# Surrogate-model predictions for known or invented materials (not simulated directly)

LiSc₂AgTe₂Se₂ (space group #31) by ML-DFT-r2SCAN => shear modulus 21 GPa